These calculated values have been blurred a little, so none is exact

[approximate r2SCAN] Co (P63/mmc), C on interstitial sites, hcp: hopping barrier for long-range diffusion (within the (0 0 1) plane) = 1.3 eV
[approximate r2SCAN] GeO2 (P42/mnm), B migration by the interstitial mechanism, rutile, charge +3: migration barrier (along [0 0 1]) = 1.05 eV